# Machine-learning estimates for materials that may not exist (not first-principles results)

[ML-r2SCAN+rVV10 with HSE06 band edges] rhombohedral dibismuth triselenide (space group R-3m), Cl substituting for Se (remark: further charges may be stable): charge-state transition level (+1/0) referenced to the VBM = 0.79 eV
[ML-DFT-r2SCAN] orthorhombic ScRh2(110) slab (space group Pnnm): specific surface energy = 1.99 J m-2
[ML-HSE06 + SOC] In0.625Al0.1875Ga0.1875As/InAsP (P content 37.5%) heterojunction grown on GaSb(001) (remark: this method failed a lab check): valence band offset (In0.625Al0.1875Ga0.1875As relative to InAs0.625P0.375) = 0.11 eV
[ML-r2SCAN+rVV10] K(110) in contact with C-ended WC(0001) (tungsten carbide type) (remark: this method failed a lab check): separation work = 1.86 J m-2
[ML-r2SCAN, quasi-harmonic to first order] rhombohedral TiTa2C2 (space group R-3m): average linear CTE at room temperature (r2SCAN) = 4.9 10⁻⁶/K
[ML-DFT-r2SCAN] triclinic MgTa4Rh5 (space group P-1): K0 = 218 GPa
[an ML model of a dielectric-dependent hybrid + SOC] β-(In0.25Ga0.75)2O3/β-Al1.5In0.25Ga0.25O3 heterojunction grown on β-Ga2O3(001) (remark: this method failed a lab check): valence band offset (β-In0.5Ga1.5O3 relative to β-Al1.5In0.25Ga0.25O3) = 0.43 eV
[an ML model of a dielectric-dependent hybrid + SOC] SrZrO3/K0.5Ag0.5SbO3 heterojunction grown on Sr0.5Pb0.5ZrO3(001) (remark: this method failed a lab check): conduction band offset (K0.5Ag0.5SbO3 relative to SrZrO3) = -3.88 eV
[ML-DFT-r2SCAN] tetragonal Sr8NiFe6RhO24 (space group P4/mmm): shear modulus of elasticity = 94 GPa
[ML-DD-RSH-CAM] tetragonal CsGa3P2Te2 (space group P-4m2), Te-on-P antisite (remark: further charges may be stable): charge-state transition level (+1/0) referenced to the VBM = 1.30 eV
[ML-DFT-PBEsol] RuCa (space group P213), (210) surface: work function = 2.87 eV
[ML-DD-RSH-CAM] monoclinic Si6H4CsFO3 (space group P21/c), F-site vacancy (remark: further charges may be stable): charge-state transition level (+1/0) referenced to the VBM = 2.55 eV
[ML-DFT-r2SCAN] hexagonal ScTi2Zn6 (space group P6/mmm): estimated energy band gap = 0.00 eV
[ML-r2SCAN+rVV10] amorphous Sn15S85 (at.%) (remark: a learned potential made the glass): Young's modulus = 14.3 GPa
[ML-DFT-r2SCAN] orthorhombic BiYbO3 (space group Pnma), bismuth–ytterbium anti-site defect pair, charge: 0: energy cost of swapping two nearby atoms = 1.45 eV
[an ML model of the study of adsorption in HSE06 (starting from r2SCAN's structures)] CrPd4Pt (space group Pmmm), (102) surface: HSE06 ΔE_ads(H) = -0.74 eV
[ML-r2SCAN+rVV10] orthorhombic cerium(IV) bromide(001) slab (space group Pbca), from the bulk band edges: IP = 7.53 eV
[an ML model of the study of a defect (r2SCAN, against HSE06's band edges)] monoclinic Al4GeO8 (space group C2/m), H at an interstitial site (remark: further charges may be stable): defect formation enthalpy at mid-gap EF under the growth conditions most favourable to the defect = 0.84 eV
[ML-r2SCAN+rVV10, from the Fermi surface] La2Co2Se (space group P-6m2): mean plasma frequency = 1.67 eV
[ML-DFT-HSE06] triclinic C6H13Cl2CoN5O4 (space group P-1): estimated energy band gap = 4.07 eV
[ML-DFT-r2SCAN] SrCa6O(PO4)4 (space group R-3m): static k value = 11.8
[ML-DFT-r2SCAN] β-Ga2O3(-201) contacted by Ti3Ga: interface energy = -2.96 J m-2
[ML-r2SCAN with HSE06's shift] amorphous Zn18Se23S59 (at.%) (remark: a learned potential made the glass; this method failed a lab check): estimated optical band gap (Tauc) = 1.83 eV
[ML-DFT-r2SCAN] cubic RhPd7(100) slab (space group Fm-3m): specific surface energy = 1.86 J m-2